Estimated by a model fitted to DFT

estimated r2SCAN+rVV10 gives cubic V$_3$Ge(110) with a cubic ScPt(110) overlayer a work of separation W$_{sep}$ of 3.83 J/m^2.
estimated r2SCAN+rVV10 predicts that cubic YB$_6$(111) with a hexagonal Be(0001) overlayer has a work of separation W$_{sep}$ of 2.57 J/m^2.
estimated r2SCAN+rVV10 gives Rh(001) on TaC(110) (rock salt structure) (remark: this method has passed no lab check, and failed one on pairs that react) a work of separation W$_{sep}$ of 5.45 J/m^2.
estimated r2SCAN+rVV10 predicts that P4/mbm Nb3Si2(111) on Imm2 Cu2SnTe3(121) has a work of separation W$_{sep}$ of 2.75 J/m^2.
estimated r2SCAN+rVV10 gives P21/c Bi2O3(010) on Fm-3m Xe(111) a work of separation W$_{sep}$ of 0.15 J/m^2.
estimated r2SCAN+rVV10 gives α-AlAsO$_4$(0001) with a tetragonal TaO$_2$(100) overlayer (remark: this method failed a lab check: work of separation) a work of separation W$_{sep}$ of 1.64 J/m^2.
estimated r2SCAN+rVV10 gives α-CdP$_2$(100) with an orthorhombic perovskite NaMgF$_3$(101) overlayer a work of separation W$_{sep}$ of 0.5 J/m^2.
estimated r2SCAN+rVV10 predicts that half-Heusler YNiSb(100) with a tetragonal Hf$_2$Si(001) overlayer (remark: this method failed a lab check: work of separation) has a work of separation W$_{sep}$ of 2.89 J/m^2.
estimated r2SCAN+rVV10 gives orthorhombic NiGe(011) with a cubic ZrIr$_3$(111) overlayer a work of separation W$_{sep}$ of 3.3 J/m^2.
estimated r2SCAN+rVV10 gives Au(111) on top of Si-terminated V$_3$Si(111) (remark: this method has passed no lab check, and failed one on pairs that react) a work of separation W$_{sep}$ of 2.89 J/m^2.
estimated r2SCAN+rVV10 predicts that hexagonal MgTe(10$\bar{1}$0) with a wurtz-stannite Cu$_2$MgSiS$_4$(010) overlayer has a work of separation W$_{sep}$ of 0.38 J/m^2.
estimated r2SCAN+rVV10 predicts that fcc Rh(111) with a C15 NdPt$_2$(111) overlayer has a work of separation W$_{sep}$ of 4.1 J/m^2.
estimated r2SCAN+rVV10 gives tetragonal Mn$_2$Au(110) with a hexagonal Ni$_3$N(11$\bar{2}$1) overlayer a work of separation W$_{sep}$ of 3.31 J/m^2.
estimated r2SCAN+rVV10 gives Mo(110) on LaB6(111) (calcium hexaboride structure) (remark: this method has passed no lab check, and failed one on pairs that react) a work of separation W$_{sep}$ of 3.34 J/m^2.
estimated r2SCAN+rVV10 predicts that P4/mmm FePd(101) on I41/amd CaCrO4(100) (remark: this method failed a lab check: work of separation) has a work of separation W$_{sep}$ of 1.11 J/m^2.
estimated r2SCAN+rVV10 gives cubic LaPd$_3$(100) with a tetragonal TaO$_2$(100) overlayer a work of separation W$_{sep}$ of 1.36 J/m^2.
estimated r2SCAN+rVV10 predicts that Pm-3m LaAlO3(110) on C2/c BiO2(100) has a work of separation W$_{sep}$ of 1.15 J/m^2.
estimated r2SCAN+rVV10 predicts that Cmce Ga(100) on Pnma BaSi2O5(100) (remark: this method failed a lab check: work of separation) has a work of separation W$_{sep}$ of 0.46 J/m^2.
estimated r2SCAN+rVV10 predicts that La(001) on top of YB-terminated YB$_2$(11$\bar{2}$1) (remark: this method has passed no lab check, and failed one on pairs that react) has a work of separation W$_{sep}$ of 2.33 J/m^2.
estimated r2SCAN+rVV10 gives tetragonal Ti$_5$Si$_4$(101) with a hexagonal Pd$_2$Si(10$\bar{1}$0) overlayer a work of separation W$_{sep}$ of 3.74 J/m^2.
estimated r2SCAN+rVV10 gives orthorhombic AlInN$_2$(100) [wurtzite (11-20)] with a rhombohedral B$_6$P(01$\bar{1}$2) overlayer a work of separation W$_{sep}$ of 3.52 J/m^2.
estimated r2SCAN+rVV10 gives Pbcn V2C(010) on P42/mnm MgTa2O6(101) (remark: this method failed a lab check: work of separation) a work of separation W$_{sep}$ of 2.05 J/m^2.
estimated r2SCAN+rVV10 predicts that I4/mcm W2B(001) on Fm-3m Co2FeAl(100) has a work of separation W$_{sep}$ of 6.09 J/m^2.
estimated r2SCAN+rVV10 predicts that Pnma Pt2Ge3(100) on F-43m CdTe(111)B (remark: this method failed a lab check: work of separation) has a work of separation W$_{sep}$ of 1.23 J/m^2.